Surrogate-model predictions

According to surrogate HSE06, a Br_O substitution paired with an iron interstitial in theta-Al2O3 (remark: shallow levels aren't counted) has a distance of the +3/+2 level below the conduction band of 5 eV.

At the ML-predicted HSE06 level, B on the Si site paired with substitutional Mg on the Si sublattice in 4H-SiC (remark: shallow levels aren't counted) shows a thermodynamic charge transition level (0/-1) from the valence band of 0.7 eV.

At the estimated HSE06 level, the Sn_Hf substitutional defect paired with the Ti-on-Hf substitution at nearest-neighbour distance in HfO2 [Pca21] (remark: shallow levels aren't counted) shows a ε(-3/-4) − E_V of 5.49 eV.

At the ML-estimated HSE06 level, the nearest-neighbour pair of a single Cl interstitial and the Si_C substitutional defect in C [Fd-3m] shows a complex binding energy with E_F at the conduction band's bottom of 0.58 eV.

According to ML-HSE06, a Hf_Si substitution next to Hf substituting for Si in Si2N2O [Cmc21] has a binding energy of the +1 complex of 0.24 eV.

At the ML-estimated HSE06 level, interstitial K as a nearest neighbour of Br on the O sublattice in rock-salt MgO shows a charge-neutral pair binding energy of 1.05 eV.

According to estimated HSE06, Ge occupying one La site with Ba occupying one La site as its nearest neighbour in hexagonal La2O3 (remark: shallow levels aren't counted) has a transition level below conduction band (-2/-4) of 0.69 eV.

According to ML-HSE06, a single K atom replacing Si as a nearest neighbour of the In-on-Si substitution in diamond cubic Si [Fd-3m] (remark: shallow levels aren't counted) has a ε(+1/0) above the valence band maximum of 0.4 eV.

According to surrogate HSE06, Cl at an interstitial site next to the Cl_N substitutional defect in wurtzite GaN (remark: shallow levels aren't counted) has a transition level above valence band (+3/+1) of 1.34 eV.

At the estimated HSE06 level, substitutional Na on the Zn site paired with a single Hf atom replacing Zn at nearest-neighbour distance in wurtzite ZnO shows a binding energy (Fermi level at the conduction band's bottom) of 1.06 eV.

At the ML-estimated r2SCAN level, As in interstitial configuration, q = +3 in TiO2 [I41/amd] (anatase) shows a migration barrier of 1.52 eV.

At the ML-HSE06 level, Ni at an interstitial site adjacent to the Sb-on-Al substitution in rhombohedral LaAlO3 [R-3c] (remark: shallow levels aren't counted) shows a transition level above valence band (+5/+4) of 0.41 eV.

At the estimated HSE06 level, a single Te atom replacing Ge paired with Ag on the Ge sublattice at nearest-neighbour distance in germanium (remark: shallow levels aren't counted) shows a thermodynamic charge transition level (+1/0) from the valence band of 0.12 eV.

At the estimated HSE06 level, P in place of one In atom paired with Si at an In site in bixbyite In2O3 [Ia-3] (remark: shallow levels aren't counted) shows a (+3/+1) level measured from the valence band maximum of 2.37 eV.

According to ML-r2SCAN, vanadium migration by the interstitial mechanism in InGaZnO4 [P2/m] (ordered crystalline, charge +5) has a migration barrier of 1.57 eV.

According to ML-predicted HSE06, the Mn_Ge-N_O pair in tetragonal GeO2 has an energy gain upon Mn_Ge(-1) + N_O(-1) → Mn_Ge–N_O(-2) of -0.53 eV.